These calculated values have been blurred a little, so none is exact.

This section concerns diffusion of the Al$_{\mathrm{Mg}}$-Va$_{\mathrm{Mg}}$ complex in MgO (charge state -1), whose migration barrier for 3D percolation in approximate r2SCAN is about 2.6 eV.
The approximate r2SCAN result for the migration energy (E$_m$) parallel to [0 1 0] of H$_{\mathrm{i}}$ diffusion in Al$_2$O$_3$ (C2/m, monoclinic, θ-phase, charge state -1) is about 1.47 eV.
For the migration barrier for 3D percolation of Au$_{\mathrm{i}}$ diffusion in HfO$_2$ (P2$_1$/c, monoclinic, monoclinic, charge state +3), approximate r2SCAN yields 3.7 eV.
Property: migration barrier for 3D percolation; system: diffusion of the Nb$_{\mathrm{Cu}}$-Va$_{\mathrm{Cu}}$ complex in Cu; approximate r2SCAN value: about 0.71 eV.
With the approximate r2SCAN functional, the migration barrier for 3D percolation for Si migration by the vacancy mechanism in Rh (Fm-3m, fcc, on Rh's site, paired with a vacancy of Rh) works out to 1.1 eV.
Evaluating the migration barrier for 3D percolation for La migration by the interstitial mechanism in Al2O3 (R-3c, corundum, charge +3) (remark: r2SCAN's barrier changed by -0.49 eV from the smaller supercell to the larger, so it may not be converged in the cell's size; In r2SCAN a form with the displaced host atom further from the guest, or the host further rearranged, lies up to 0.6 eV below the lowest compact form) with approximate r2SCAN gives about 4.14 eV.
The approximate HSE06 functional places the migration energy for two-dimensional diffusion in the (0 0 1) plane for diffusion of the F$_{\mathrm{O}}$-Va$_{\mathrm{O}}$ complex in ZnO (charge state +1) at 2.69 eV.
Modelling Co migration by the interstitial mechanism in BeO (P63mc, wurtzite, charge 0, unpaired electrons: 1) with approximate HSE06, one finds that the migration energy for two-dimensional diffusion in the (0 0 1) plane is about 0.82 eV.
In the approximate HSE06 description of Br$_{\mathrm{i}}$ diffusion in CaF$_2$ (Fm-3m, cubic, fluorite-type, charge state -1), the migration energy for two-dimensional diffusion in the (1 1 1) plane is 0.3 eV.
Our approximate r2SCAN estimate of the migration barrier for 3D percolation for Ge migration by the vacancy mechanism in BAs (F-43m, zinc-blende, on B's site, paired with a vacancy of B, charge -2) is about 3.4 eV.
According to approximate r2SCAN, the migration energy (E$_m$) parallel to [0 1 0] for diffusion of the C$_{\mathrm{O}}$-Va$_{\mathrm{O}}$ complex in ZrO$_2$ (P2$_1$/c, monoclinic, monoclinic, charge state 0) equals about 2.06 eV.
